Estimated by a model fitted to DFT

C2/c LiTa3O8(010) on P63mc MgTe(10-10) | estimated r²SCAN+rVV10 | work per unit area to separate the interface into two free surfaces 0.78 J m-2
Re(101̄1) (P6₃/mmc)/CaMg₂N₂(101̄1) (P3̄m1) | estimated r²SCAN+rVV10 (remark: this method failed a lab check: work of separation) | work per unit area to separate the interface into two free surfaces 1.87 J m-2